Approximate values: calculated results with some random noise added.

Entry for the AlGaAs2(110)/VZn3 interface (remark: this method failed its lab check): approximate r2SCAN with HSE06 band edges hole barrier = about 0.72 eV.
System: P63/mmc Ta2AlC(0001) on top of F-43m SiC(111)B (remark: this method failed a lab check: a barrier's change between two metals on one substrate); functional: approximate r2SCAN+rVV10 with HSE06 band edges; hole barrier: about 2.2 eV.
As for the AlGaN2(000-1)/YIn3 interface (remark: this method failed its lab check), the hole barrier with approximate r2SCAN with HSE06 band edges comes out at 2.8 eV.
For the Pt(100)–MoTe2 monolayer interface (remark: this method failed a lab check: a barrier's change between two contacts, against spectra), the hole barrier expected from approximate r2SCAN+rVV10 with HSE06 band edges is about 0.09 eV.
Method: approximate r2SCAN with HSE06 band edges; property: hole barrier; structure: the interface between largely disordered CaMo and a-Al2O3, with 2 interfacial O atoms per nm² (remark: a learned potential made the glass; doubtful); value: 5.40 eV.
Modelling NiB on β-Ga2O3(100) (remark: this method failed its lab check) with approximate r2SCAN with HSE06 band edges, one finds that the hole barrier is about 3.68 eV.
Here the hole barrier for the 3C-SiC(001)/Hf5Sn3 interface (remark: this method failed its lab check) is given by approximate r2SCAN with HSE06 band edges as 1.99 eV.
[approximate r2SCAN with hybrid band edges] The hole barrier for a-AlO0.33N0.78 in contact with InAs (remark: a learned potential made the glass; this method failed its lab check) is 1.60 eV.
Applied to the CdTe(001)/NbRh3 interface (remark: this method failed its lab check), approximate r2SCAN with HSE06 band edges gives the hole barrier as about 0.62 eV.
